Crystal, Symmetry, System, Method, Remark, Result
"InAs/AlGaN (Al fraction 0.4375), strained to InAs (001)", -, -, ML-HSE06 + spin-orbit coupling, this method failed a lab check, electron barrier from the first layer into the second 0.90 eV
monoclinic NbK3O4, "C2/c, #15", "K–Nb exchange defect, charge: 0", ML-r²SCAN, -, energy to exchange two nearby atoms 3.55 eV
hexagonal GaZr4B3, "P6_3/mmc, #194", -, ML-GGA-PBEsol, -, shear modulus 99 GPa
monoclinic TlAl2NbO6, "P2_1, #4", -, ML-r²SCAN+rVV10, -, formation energy -2.83 eV/atom
"La2O3–Lu2O3–ZrO2 glass (57 mol% La2O3, 29.9 mol% Lu2O3, 13.1 mol% ZrO2)", -, -, ML-r²SCAN+rVV10, a learned potential made the glass, formation energy -3.70 eV/atom
tetragonal Ga2PtIr, "P4/mmm, #123", -, ML-r²SCAN, -, formation energy -0.45 eV/atom
monolayer phosphorene contacted by Pt3Sn (111), -, -, ML-r²SCAN+rVV10, -, unrelaxed work of separation 2.09 J/m²
orthorhombic BiIn7Ti2P4O26, "I2_12_12_1, #24", calculated at 300 K, ML-r²SCAN, -, isotopically pure lattice thermal conductivity 2.04 W/(m K)